Learned estimates of DFT results (not simulated directly).

We ran ML-r2SCAN meta-GGA on Ca dissolved in Ni at 900 K and found that its free energy change per solute atom on segregation from the bulk to grain boundaries is -1.58 eV. When Y dissolved in Ag at 750 K is calculated with ML-r2SCAN meta-GGA, the free energy change per solute atom on segregation from the bulk to grain boundaries is -0.38 eV. We ran ML-r2SCAN meta-GGA on Se in Al at 700 K and found that its free energy change per solute atom on segregation from the bulk to grain boundaries is -0.88 eV. We ran ML-r2SCAN meta-GGA on Y dissolved in Ag at 500 K and found that its free energy change per solute atom on segregation from the bulk to grain boundaries is -0.43 eV.